{"formula": "Mg4Al2Ge3Bi3Te10", "sg": "P1", "case": "Ge-site vacancy (V(Ge))", "xc": "ML-r2SCAN+rVV10 with HSE06 band edges", "remark": "further charges may be stable", "transition level above valence band (+1/0) [eV]": 0.22}
{"formula": "Ni2Co(PO4)2", "sg": "P21/c", "xc": "ML-r2SCAN+U", "shear modulus [GPa]": 57}